Output of a DFT surrogate for real and hypothetical materials (not calculations):

formula & space group & theory & remark & estimated band gap [eV] \\
\hline
AgF$_{2}$Li & C2/m, no. 12 & ML-evGW0 & - & 4.9 \\
GeSe$_{5}$Sn$_{4}$ & Pnma, no. 62 & ML-hybrid DFT (HSE06) & - & 1.0 \\
Na2CoTe2F & P-3m1 & ML-hybrid DFT (HSE06) & - & 0.9 \\
CCl$_{2}$Dy$_{3}$P & R3m, no. 160 & ML-hybrid DFT (HSE06) & 4f levels left out & 1.1 \\
Al$_{7}$AsIn$_{24}$N$_{32}$ & P1, no. 1 & ML-DD-r2SCANH with spin-orbit coupling & - & 1.2 \\
O$_{31}$SSi$_{4}$Sn$_{12}$ & Fmm2, no. 42 & ML-hybrid DFT (HSE06) & - & 2.4 \\
S$_{4}$Se$_{2}$U$_{2}$W & P$\bar{3}$1m, no. 162 & ML-hybrid DFT (HSE06) & - & 0.6 \\
BaGeO$_{8}$S$_{2}$ & R$\bar{3}$m, no. 166 & ML-hybrid DFT (HSE06) & - & 5.5 \\
As$_{2}$GdNdO$_{8}$ & I$\bar{4}$m2, no. 119 & ML-hybrid DFT (HSE06) & 4f levels left out & 6.0 \\
As$_{8}$S$_{8}$Se$_{3}$Te & Cm, no. 8 & ML-GW (G0W0@r2SCAN) & - & 1.3 \\
InIrNa$_{2}$S$_{4}$ & P2/m, no. 10 & ML-hybrid DFT (HSE06) & - & 2.2 \\
CaNa$_{2}$Si$_{4}$ & Pmmn, no. 59 & ML-hybrid DFT (HSE06) & - & 1.2 \\
Co$_{2}$I$_{2}$O$_{3}$Se & P2$_{1}$/m, no. 11 & ML-hybrid DFT (HSE06) & - & 2.9 \\
Hg$_{5}$S$_{8}$Zn$_{3}$ & I$\bar{4}$m2, no. 119 & ML-DD-r2SCANH with spin-orbit coupling & - & 1.3 \\
C$_{3}$La$_{2}$N$_{6}$ & C2/m, no. 12 & ML-DD-r2SCANH & - & 4.5 \\
Cd$_{3}$Fe$_{4}$Ge$_{3}$P$_{7}$Rb$_{2}$ & P$\bar{3}$m1, no. 164 & ML-hybrid DFT (HSE06) & - & 0.0 \\
BaGa$_{2}$O$_{8}$Si$_{2}$ & C2/c, no. 15 & ML-GW (G0W0@r2SCAN) & - & 7.5 \\
HfS$_{6}$Ti$_{2}$ & Pnnm, no. 58 & ML-hybrid DFT (HSE06) & - & 1.0 \\
BeH$_{9}$K$_{2}$RbZn$_{2}$ & P2$_{1}$/c, no. 14 & ML-hybrid DFT (HSE06) & - & 5.2 \\
Cu$_{4}$MoO$_{4}$Sr & I$\bar{4}$m2, no. 119 & ML-HSEsol & - & 0.3 \\
GaKO$_{8}$Ti$_{3}$ & P2/m, no. 10 & ML-hybrid DFT (HSE06) & - & 4.4 \\
BrIRbTl & P4/mmm, no. 123 & ML-hybrid DFT (HSE06) & - & 3.1 \\
CsS$_{3}$Se$_{3}$ & P$\bar{1}$, no. 2 & ML-hybrid DFT (HSE06) & - & 1.9 \\
O$_{9}$Ta$_{2}$Ti$_{2}$ & Pmmn, no. 59 & ML-hybrid DFT (HSE06) & - & 3.9 \\